{"formula": "Ge–Sb–Te–Se glass (28 at.% Ge, 9 at.% Sb, 32 at.% Te and 31 at.% Se)", "xc": "ML-r2SCAN+rVV10", "remark": "a learned potential made the glass", "bond length (mean) [Å]": 2.581}
{"formula": "Fe–Y–B glass (72 at.% Fe, 6 at.% Y and 22 at.% B)", "xc": "ML-r²SCAN", "remark": "a learned potential made the glass", "bond length (mean) [Å]": 2.520}